Machine-learning estimates, not calculations

PdCu3(110) on top of Nb3Ge(110) by ML-predicted r2SCAN+rVV10 => work of separation per unit area 4.4 J/m2
Pm-3m ScPd3(100) on P21/m ZrTe3(001) by ML-predicted r2SCAN+rVV10 => work of separation per unit area 1.9 J/m2
Al(111) on top of Ta5Ge3(101) by ML-predicted r2SCAN+rVV10 => work of separation per unit area 2.8 J/m2
ThNi2(0001) on top of Zr2Se(010) by ML-predicted r2SCAN+rVV10 => work of separation per unit area 3.5 J/m2
NaCl(110) on top of ScPdSb(110) by ML-predicted r2SCAN+rVV10 => work of separation per unit area 0.5 J/m2
YIr2(111) on top of Y2SiO5(11-1) by ML-predicted r2SCAN+rVV10 (remark: this method failed a lab check: work of separation) => work of separation per unit area 1.7 J/m2
NdCd(100) on top of La3TaO7(001) by ML-predicted r2SCAN+rVV10 (remark: this method failed a lab check: work of separation) => work of separation per unit area 1.7 J/m2
ZrSi(001) on top of SrAg5(10-10) by ML-predicted r2SCAN+rVV10 => work of separation per unit area 2 J/m2
P63/mmc ZrNi3(0001) on P42/mnm FeGa3(111) by ML-predicted r2SCAN+rVV10 (remark: this method failed a lab check: work of separation) => work of separation per unit area 3.2 J/m2
ScAl3(110) on top of TaN(10-10) [P-6m2] by ML-predicted r2SCAN+rVV10 => work of separation per unit area 2.6 J/m2
Pt(111) on top of SiC(110) (zinc blende structure) by ML-predicted r2SCAN+rVV10 (remark: this method failed its lab check) => interface separation energy 4.2 J/m2
Mo2N(001) on top of YCu5(0001) by ML-predicted r2SCAN+rVV10 => work of separation per unit area 3.2 J/m2
Cd(0001) on top of PdCoO2(0001) by ML-predicted r2SCAN+rVV10 => work of separation per unit area 3.2 J/m2
P4/mmm CoPt(001) on P42/mnm MgH2(110) by ML-predicted r2SCAN+rVV10 (remark: this method failed a lab check: work of separation) => work of separation per unit area 2.8 J/m2
ZrS2(0001) on top of Bi2Te2Se(0001) by ML-predicted r2SCAN+rVV10 => work of separation per unit area 0.2 J/m2
Cd(0001) on top of OsB2(210) (ruthenium diboride structure) by ML-predicted r2SCAN+rVV10 (remark: this method has passed no lab check, and failed one on pairs that react) => interface separation energy 1.9 J/m2